Estimates, from a fitted model

# ML-estimated unit-cell parameter c [ångströms]; ML-estimated total thermal conductivity [W m⁻¹ K⁻¹]; ML-estimated mean atomic volume [Å³]
RbZrBr3 (P63/mmc), 12.27, 0.80, 31
hexagonal Zr₂Al₀.₃₅Cu₀.₆₅C (P6₃/mmc), 14.37, 13.2, 16.2
hexagonal GdGe₂H₃O₇ (P6₃/mcm), 9.25, 2.13, 11.2
tetragonal KMn₂P₂ (I4/mmm), 13.55, 3.34, 21
hexagonal terbium diantimonide (TbSb₂) (P6/mmm), 6.57, 9.8, 27
LaSeCl (P4/nmm), 7.84, 1.52, 26
tetragonal CaGa₃Cu (I4mm), 10.81, 40.5, 18.6
hexagonal Be₃Al₂Si₆S₁₈ (P6/mcc), 9.96, 2.78, 21